Estimated by a model fitted to DFT

We ran ML-r2SCAN+rVV10 on the hexagonal WC(10-10)/rhombohedral KLaS2(10-14) interface (remark: this method failed a lab check: work of separation) and found that its W_sep is 0.9 J m⁻².
We ran ML-r2SCAN+rVV10 on the orthorhombic FeAl6(100)/cubic LuRh2(110) interface and found that its W_sep is 4.33 J m⁻².
When the Au(111)/lithiophosphate-structured Li3PO4(010) interface is calculated with ML-r2SCAN+rVV10 (remark: this method failed a lab check: a work of adhesion's change between two substrates), the W_sep is 0.55 J m⁻².
When Fm-3m DyH2(111) on Pm-3m Sc3InN(100) is calculated with ML-r2SCAN+rVV10, the W_sep is 1.66 J m⁻².
We ran ML-r2SCAN+rVV10 on Fm-3m Cu(100) on Cmce Ga(100) and found that its W_sep is 2.4 J m⁻².
We ran ML-r2SCAN+rVV10 on the hexagonal PtSn(10-10)/monoclinic Bi2In4S9(001) interface (remark: this method failed a lab check: work of separation) and found that its W_sep is 1.02 J m⁻².
We ran ML-r2SCAN+rVV10 on the rhombohedral BaTiF6(11-20)/rhombohedral RbLaSe2(10-14) interface and found that its W_sep is 0.3 J m⁻².
When the hexagonal PbI2(0001)/tetragonal Ca4As2O(101) interface is calculated with ML-r2SCAN+rVV10, the W_sep is 0.39 J m⁻².
We ran ML-r2SCAN+rVV10 on Fddd BaAu2P4(001) on Fm-3m Mg2Si(110) and found that its W_sep is 1.57 J m⁻².
We ran ML-r2SCAN+rVV10 on R-3m Sr3V2O8(0001) on P42/mnm MnF2(101) and found that its W_sep is 0.74 J m⁻².
We ran ML-r2SCAN+rVV10 on C2/m CuAl(001) on P4/nmm SmSF(001) (remark: this method failed a lab check: work of separation) and found that its W_sep is 1.32 J m⁻².
When the hexagonal PtSb(10-11)/hexagonal MgB2(10-11) interface is calculated with ML-r2SCAN+rVV10, the W_sep is 2.23 J m⁻².
When the cubic Ba3SnO(110)/tetragonal ZnSiAs2(110) interface is calculated with ML-r2SCAN+rVV10 (remark: this method failed a lab check: work of separation), the W_sep is 1.18 J m⁻².
When the trigonal Ti2O(0001)/ε-Ni3N(0001) interface is calculated with ML-r2SCAN+rVV10, the W_sep is 6.35 J m⁻².
We ran ML-r2SCAN+rVV10 on Pm-3n Cr3Si(111) on P63/mmc Zr(0001) and found that its W_sep is 4.95 J m⁻².
We ran ML-r2SCAN+rVV10 on the hexagonal Ta2AlC(0001)/tetragonal Sr2ZnN2(110) interface (remark: this method failed a lab check: work of separation) and found that its W_sep is 3.72 J m⁻².
When the trigonal MgBr2(0001)/cubic BAs(111)A interface is calculated with ML-r2SCAN+rVV10, the W_sep is 0.22 J m⁻².
We ran ML-r2SCAN+rVV10 on the hexagonal Hf5Ge3(10-10)/cubic LaRu2(100) interface and found that its W_sep is 3.68 J m⁻².
When Pt(001) on ZnTiO3(10−14) (ilmenite structure) is calculated with ML-r2SCAN+rVV10 (remark: this method failed a lab check: a work of adhesion's change between two substrates), the W_sep is 1.3 J m⁻².
When the cubic RuAl(100)/cubic MgRh2O4(110) interface is calculated with ML-r2SCAN+rVV10 (remark: this method failed a lab check: work of separation), the W_sep is 4.06 J m⁻².
When the tetragonal PtS(112)/tetragonal Ba4As2O(001) interface is calculated with ML-r2SCAN+rVV10, the W_sep is 1.76 J m⁻².
When I4/mcm CuAl2(110) on P212121 ZnO2H2(010) is calculated with ML-r2SCAN+rVV10 (remark: this method failed a lab check: work of separation), the W_sep is 1.72 J m⁻².
When the cubic YZn(111)/trigonal GaAsO4(0001) interface is calculated with ML-r2SCAN+rVV10 (remark: this method failed a lab check: work of separation), the W_sep is 3.84 J m⁻².
When the TiO2(101) [I41/amd]/PuBr3-type DyCl3(001) interface is calculated with ML-r2SCAN+rVV10, the W_sep is 0.28 J m⁻².
We ran ML-r2SCAN+rVV10 on the Ba(110)/rock salt-structured HfN(001) interface (remark: this method has passed no lab check, and failed one on pairs that react) and found that its W_sep is 1.05 J m⁻².
When the cubic GaN(110)/tetragonal ZnSiAs2(110) interface is calculated with ML-r2SCAN+rVV10, the W_sep is 1.09 J m⁻².
When Cr(110) on Ni2Si(101) (Co2Si structure) is calculated with ML-r2SCAN+rVV10 (remark: this method has passed no lab check, and failed one on pairs that react), the W_sep is 4.33 J m⁻².
We ran ML-r2SCAN+rVV10 on Cmc21 BaMgF4(010) on I-42d CuInSe2(110) and found that its W_sep is 0.52 J m⁻².
We ran ML-r2SCAN+rVV10 on the Os(0001)/rutile-structured MgF2(100) interface (remark: this method failed a lab check: a work of adhesion's change between two substrates) and found that its W_sep is 0.51 J m⁻².
When the 413 MAX phase AlTi4N3(0001)/loellingite FeAs2(001) interface is calculated with ML-r2SCAN+rVV10 (remark: this method failed a lab check: work of separation), the W_sep is 4.53 J m⁻².
When the tetragonal Sn(110)/orthorhombic CuTe(001) interface is calculated with ML-r2SCAN+rVV10, the W_sep is 0.49 J m⁻².
When Pnma IrGe(001) on Im-3m Mo(110) is calculated with ML-r2SCAN+rVV10, the W_sep is 4.26 J m⁻².